ML estimates for real and hypothetical materials (not first-principles results):

We ran ML-r2SCAN with HSE06 band edges on the Cr_Zn defect in tetragonal AgZn₂InSe₄ [I4̄2m] (remark: further charges may be stable) and found that its E(+/0) - E_VBM is 0.52 eV.
When P vacancy in KNaMgP4 [Fmmm] is calculated with ML-HSE06 (remark: further charges may be stable), the E(+/0) - E_VBM is 1.20 eV.
When the P_Ga defect in tetragonal Ga₂AsP [P4̄m2] is calculated with ML-r2SCAN+rVV10 with HSE06 band edges (remark: further charges may be stable), the E(+/0) - E_VBM is 1.01 eV.
We ran ML-HSE06 on Ge on Sb's site in YSbSe3 [P21/m] (remark: further charges may be stable) and found that its E(+/0) - E_VBM is 0.19 eV.
We ran ML-HSE06 on the S_F defect in Ruddlesden-Popper K₃Zn₂F₇ (remark: further charges may be stable) and found that its E(+/0) - E_VBM is 1.78 eV.
We ran ML-r2SCAN with HSE06 band edges on the Sb_Si defect in triclinic Ti₂SiO₆ [P1] (remark: further charges may be stable) and found that its E(+/0) - E_VBM is 3.59 eV.
When the Cl_O defect in triclinic calcium metasilicate (CaSiO₃) [P1̄] is calculated with ML-HSE06 (remark: further charges may be stable), the E(+/0) - E_VBM is 5.18 eV.
When the V_H defect in hexagonal monopotassium phosphoramidate (KPO₃NH₃) [P6₃] is calculated with ML-HSE06 (remark: further charges may be stable), the E(+/0) - E_VBM is 1.45 eV.
When the N_O defect in orthorhombic BaMgTe₂O₇ [Ama2] is calculated with ML-HSE06 (remark: further charges may be stable), the E(+/0) - E_VBM is 1.80 eV.
We ran ML-HSE06 on Ag on O's site in Y2TeO6 [P212121] (remark: further charges may be stable) and found that its E(+/0) - E_VBM is 3.46 eV.
We ran ML-r2SCAN+rVV10 with HSE06 band edges on the V_S defect in tetragonal LiBiS₂ [I4₁/amd] (remark: further charges may be stable) and found that its E(+/0) - E_VBM is 0.96 eV.
When interstitial Te in La2O2Te [P63/mmc] is calculated with ML-DD-RSH-CAM (remark: further charges may be stable), the E(+/0) - E_VBM is 0.66 eV.
We ran ML-HSE06 on the Naᵢ defect in rhombohedral Cd₄SeS₃ [R3m] (remark: further charges may be stable) and found that its E(+/0) - E_VBM is 1.73 eV.
We ran ML-HSE06 on the Al_Zn defect in cubic MgZn₃Se₄ [P4̄3m] (remark: further charges may be stable) and found that its E(+/0) - E_VBM is 2.65 eV.
We ran ML-r2SCAN with HSE06 band edges on interstitial H in InGa7O12 [P-1] (remark: further charges may be stable) and found that its E(+/0) - E_VBM is 3.90 eV.
We ran ML-HSE06 on the Fᵢ defect in orthorhombic SrTaOF₅ [Pmmn] (remark: further charges may be stable) and found that its E(+/0) - E_VBM is 1.31 eV.
We ran ML-r2SCAN+rVV10 with HSE06 band edges on Mn on Mg's site in BaMg2P2 [P-3m1] (remark: further charges may be stable) and found that its E(+/0) - E_VBM is 0.34 eV.
When the Ag_O defect in orthorhombic Ca₂Al₂Hf₂O₉ [Pbcn] is calculated with ML-r2SCAN with HSE06 band edges (remark: further charges may be stable), the E(+/0) - E_VBM is 4.12 eV.
When the Bi_Si defect in orthorhombic Cu₂SiSeS₂ [Imm2] is calculated with ML-HSE06 (remark: further charges may be stable), the E(+/0) - E_VBM is 0.32 eV.
We ran ML-DD-RSH-CAM on the F_O defect in tetragonal Mg₄CdO₅ [I4/m] (remark: further charges may be stable) and found that its E(+/0) - E_VBM is 5.55 eV.
We ran ML-r2SCAN with HSE06 band edges on the V_S defect in orthorhombic BaIn₂Ge₄S₆ [Pbca] (remark: further charges may be stable) and found that its E(+/0) - E_VBM is 0.75 eV.
When the O_Sb defect in tetragonal MgSnSb₂ [I4̄2d] is calculated with ML-HSE06 (remark: further charges may be stable), the E(+/0) - E_VBM is 0.19 eV.
When the Al_Zn defect in monoclinic ZnBe₂Se₃ [Cc] is calculated with ML-DD-RSH-CAM (remark: further charges may be stable), the E(+/0) - E_VBM is 3.66 eV.
When the Cl_F defect in orthorhombic NbSn₂IF₆ [Pmma] is calculated with ML-r2SCAN with HSE06 band edges (remark: further charges may be stable), the E(+/0) - E_VBM is 0.26 eV.